Estimated by a model fitted to DFT

Within ML-estimated HSE06, As on N's site next to Nb on Al's site in wurtzite AlN in P63mc is found to have an association energy (energy cost of separating the pair) for (As_N–Nb_Al)^•• formed from As_N^× + Nb_Al^•• of 0.57 eV.
Within ML-r2SCAN, interstitial tellurium diffusion in polar orthorhombic HfO2 (charge state -2) is found to have a migration barrier of 1.23 eV.
Within ML-HSE06, the copper-chlorine pair (Cu_Zr–Cl_i) in monoclinic ZrO2 in No. 14 (remark: shallow levels aren't counted) is found to have an acceptor level (0/-) above Ev of 1.78 eV.
S on O's site next to Y on Al's site in α-Al2O3 in R-3c was studied in surrogate HSE06 (remark: shallow levels aren't counted), where its transition level (4+/2+) above Ev equals 0.75 eV.
The yttrium-nitrogen pair (Y_Ga–N_i) in GaN was studied in surrogate HSE06, where its association energy (energy cost of separating the pair) for (Y_Ga–N_i)^••• formed from Y_Ga^× + N_i^••• equals 0.23 eV.
Within ML-HSE06, the tungsten-silicon pair (W_Si–Si_i) in Si is found to have an association energy (energy cost of separating the pair) for p-type limit, EF = Ev of -0.02 eV.
Within ML-predicted HSE06, the bismuth-fluorine pair (BiSi–FSi) in 4H-SiC in No. 186 is found to have an association energy (energy cost of separating the pair) for n-type limit, EF = Ec of 1.54 eV.
Within surrogate HSE06, the aluminum-silicon pair (AlGa–SiO) in monoclinic Ga2O3 is found to have an association energy (energy cost of separating the pair) for (Al_Ga–Si_O)^••••• formed from Al_Ga^× + Si_O^••••• of 0.22 eV.
Within estimated HSE06, the magnesium-cobalt pair (Mg_Ti–Co_i) in anatase TiO2 in No. 141 (remark: shallow levels aren't counted) is found to have an acceptor level (0/-) above Ev of 3.07 eV.
The iron-zirconium pair (FeSi–ZrSi) in low quartz (SiO2) was studied in ML-estimated HSE06 (remark: shallow levels aren't counted), where its acceptor level (0/-) above Ev equals 2.53 eV.